# Estimates from a network trained on simulations for real and hypothetical materials (not first-principles results)

ML-r2SCAN run on orthorhombic RbNb2O4 [Pnnm], (110) facet finished: vacuum work function = 2.46 eV
an ML model of a dielectric-dependent hybrid with spin–orbit coupling run on interface of β-(Al0.375Ga0.625)2O3 with β-(In0.125Ga0.875)2O3, pseudomorphic on β-Al0.25Ga1.75O3(001) (remark: this method failed a lab check) finished: conduction band offset (β-In0.25Ga1.75O3 relative to β-Al0.75Ga1.25O3) = -0.83 eV
ML-HSE06 run on rhombohedral Ag3NSO3 [R3c], B_N (remark: further charges may be stable) finished: (0/1-) thermodynamic transition level above the valence band edge = 1.61 eV
ML-r2SCAN run on orthorhombic Y7In20FeCu16 [Fmmm], (010) facet finished: surface formation energy = 1.02 J/m²
ML-r2SCAN run on tetragonal BaPt4Si2 [P4/mmm], paired Pt-on-Ba and Ba-on-Pt antisites, charge: 0 finished: formation energy of a close antisite pair = 4.51 eV
ML-r2SCAN run on tetragonal Sc3V21SiAu7 [P42/n] finished: modulus of elasticity in shear = 67 GPa
ML-r2SCAN run on monoclinic SrMg4O5 [C2/m], (510) facet, from the bulk band edges finished: IP = 4.46 eV
ML-r²SCAN+rVV10 with HSE06 band edges run on RuAl(110) contact to 1L SnSe (remark: this method failed a lab check) finished: barrier height ΦBn = 0.69 eV
ML-r2SCAN run on triclinic RaSrCaH2F4 [P-1] finished: high-frequency dielectric constant ε∞ (r2SCAN) = 2.64
ML-r²SCAN+rVV10 run on HfSiS contact to 1L TiS3 finished: work of separation without relaxation = 0.33 J/m²
ML-r²SCAN+rVV10 run on orthorhombic Pu2TeP2Se8 [Pnnm] finished: hole effective mass = 3.9 m0
ML-r²SCAN+rVV10 run on monoclinic Cu2MgSiSe3S [Cm] (remark: without LO-TO splitting) finished: highest-frequency Γ mode without LO–TO splitting = 459 cm^-1